compound  symmetry  method  remark  predicted bandgap energy [eV]
Li3MgCu2GaGe  P-4m2  ML-r²SCAN  -  0.00
Mg₂Ca₂Te₃Se  C2, No. 5  ML-r2SCAN+rVV10  -  2.90
Y₄NiIn₃  P3̄, No. 147  ML-r²SCAN  -  0.00
Na₃Ni₄Pd₂S₇  C2/m, No. 12  ML-r2SCAN+rVV10  -  0.00
Zr₆C₂Co  C2/m, No. 12  ML-r²SCAN  -  0.00
HfTi₆InMo₈  Pmmm, No. 47  ML-r²SCAN  -  0.00
LaMg9Ag2  I41/amd  ML-r²SCAN  -  0.00
La₂Cr₄Si₄C  I4̄2d, No. 122  ML-r²SCAN  -  0.00
RbY₆In₇Ag₂Au₂  R3̄m, No. 166  ML-r²SCAN  -  0.00
BaSrIr  R3̄m, No. 166  ML-r²SCAN  -  0.00
RbAgS  Pmma, No. 51  ML-r²SCAN  -  2.30
BaSr₆Ca₆  P6/mmm, No. 191  ML-r²SCAN  -  0.00
Sc₆Si₃Ag₁₂GeC₂  C2/c, No. 15  ML-r²SCAN  -  0.00
NaGaTe₃  Pnna, No. 52  ML-r2SCAN+rVV10  -  0.98
C₂₃H₁₄Ba₂  P2₁, No. 4  ML-r2SCAN+rVV10  -  2.09
Tl₂₄SnPb₃Cl₃₂  R3̄, No. 148  ML-r2SCAN+rVV10  -  2.89
Ca₂ZnNi₉  R3̄m, No. 166  ML-r²SCAN  -  0.00
PmP₂O₆Cl  P4₃2₁2, No. 96  ML-r²SCAN  4f levels left out  6.04
Zn₂InFe₂Cu₃Pd₄  C2/m, No. 12  ML-r²SCAN  -  0.00
Tl₂GeBr₄  C2/m, No. 12  ML-r2SCAN+rVV10  -  1.81
TiPS  Immm, No. 71  ML-r2SCAN+D4  -  0.00
LaPbAsSe  P3m1, No. 156  ML-r2SCAN+rVV10  -  0.99
CsRu₂TeSe₂  P3̄m1, No. 164  ML-r²SCAN  -  0.00
AcPd₂Pb  Pmma, No. 51  ML-r²SCAN  -  0.00